Within ML-r2SCAN, Tl7Sr11 in No. 225 is found to have a bulk modulus K of 23.3 GPa.